# ML estimates for known or invented materials (not simulated directly)

Q: What does ML-r²SCAN give for CaMg2Cu6P6 (space group I4/mmm)?
A: The solar energy absorption of an opaque layer is 57.5 %.

Q: What does ML-r2SCAN+rVV10 shifted to the HSE06 gap give for C12H10FN3O4 (space group P-1)?
A: The threshold energy for direct absorption of 10 per micrometer is 3.76 eV.

Task: estimate the ML-r²SCAN result for monoclinic Ti2RuSe4 (space group C2/m).
Answer: T_vis of a 10 nm film 36.0 %

Task: estimate the ML-r²SCAN result for hexagonal Zr2Ge (space group P63/mmc).
Answer: ρλ figure of merit along the worst transport axis 79 ×10⁻¹⁶ Ω m²

Task: estimate the ML-r²SCAN result for Hf4Al3CuSn2Rh2 (space group P-3m1).
Answer: predicted electronic band gap Eg with SOC included 0.00 eV

Task: estimate the ML-r²SCAN result for Be2Ge2SbP3 (space group C2).
Answer: widest phononic band gap 81 cm⁻¹

Q: What does ML-r2SCAN+rVV10 give for LiGePdI2Cl (space group R3m)?
A: The atomization energy per atom with SOC is 3.04 eV/atom.

Task: estimate the ML-r2SCAN+rVV10 result for orthorhombic Tl3S5 (space group P212121).
Answer: tensile modulus 22.6 GPa